Learned estimates of DFT results for materials that may not exist:

Compound; Space group; System; Method; Site-exchange energy for two neighboring atoms [eV]
Nb4BTa2; Cmcm; B and Nb on each other's sites, charge: 0; ML-DFT-r2SCAN; 4.57
tetragonal cobalt gallium oxide (CoGa2O4); P4122, #91; pair of Co_Ga and Ga_Co antisite defects, charge: 0; ML-r2SCAN+U; 0.28
B2SSe2; I41md; B and S on each other's sites, charge: 0; ML-r2SCAN+rVV10; 4.84
PdPt2; Imma; Pt and Pd on each other's sites, charge: 0; ML-DFT-r2SCAN; 0.13
monoclinic RhPO4; C2/m, #12; pair of Rh_P and P_Rh antisite defects, charge: 0; ML-DFT-r2SCAN; 3.83
tetragonal ordered Hf0.5Zr0.5C; P4/mmm, #123; pair of C_Hf and Hf_C antisite defects, charge: 0; ML-DFT-r2SCAN; 13.83
monoclinic chromium nickel oxide (CrNiO3); P21/m, #11; pair of Cr_Ni and Ni_Cr antisite defects, charge: 0; ML-r2SCAN+U; 0.58
Pd6AuSn2; C2/c; Pd and Sn on each other's sites, charge: 0; ML-DFT-r2SCAN; 1.28
Ag2PSe3; C2/m; Ag and P on each other's sites, charge: 0; ML-DFT-r2SCAN; 2.24
orthorhombic calcium ruthenium boride (CaRuB4); Pbam, #55; pair of B_Ru and Ru_B antisite defects, charge: 0; ML-DFT-r2SCAN; 3.66
tetragonal ordered Zn0.5Cd0.5S; P-4m2, #115; pair of Cd_Zn and Zn_Cd antisite defects, charge: 0; ML-r2SCAN+rVV10; -0.07
trigonal magnesium tantalum oxide (Mg2Ta2O7); P31m, #157; pair of Ta_Mg and Mg_Ta antisite defects, charge: 0; ML-DFT-r2SCAN; 0.99
monoclinic BiSbTeO6; P21/c, #14; pair of Bi_Te and Te_Bi antisite defects, charge: 0; ML-DFT-r2SCAN; 0.75
cubic intermetallic Ti3V; Pm-3n, #223; V–Ti exchange defect, charge: 0; ML-DFT-r2SCAN; 0.08
SrPt2CuAl; I-4m2; Al and Cu on each other's sites, charge: 0; ML-DFT-r2SCAN; 0.07
Cs2SiB4O9; C2; Cs and Si on each other's sites, charge: 0; ML-DFT-r2SCAN; 5.83
triclinic Na12B3N7; P1, #1; pair of N_B and B_N antisite defects, charge: 0; ML-DFT-r2SCAN; 2.23
orthorhombic MgGeAs2; Pna21, #33; pair of Ge_Mg and Mg_Ge antisite defects, charge: 0; ML-DFT-r2SCAN; 1.27
LaZn2Fe20; Fd-3m; Fe and Zn on each other's sites, charge: 0; ML-DFT-r2SCAN; 0.12
orthorhombic copper tungsten oxide (Cu3WO6); Cmc21, #36; pair of W_Cu and Cu_W antisite defects, charge: 0; ML-DFT-r2SCAN; 3.55
trigonal SnIrTeO6; P-31c, #163; pair of Ir_Te and Te_Ir antisite defects, charge: 0; ML-DFT-r2SCAN; 0.86
tetragonal radium telluride (RaTe3); P4bm, #100; pair of Te_Ra and Ra_Te antisite defects, charge: 0; ML-r2SCAN+rVV10; 2.70
tetragonal intermetallic V2RuSc; P4/mmm, #123; pair of Sc_Ru and Ru_Sc antisite defects, charge: 0; ML-DFT-r2SCAN; 1.80
monoclinic SrGdMnCrO6; P21, #4; pair of Cr_Gd and Gd_Cr antisite defects, charge: 0; ML-r2SCAN+U; 3.07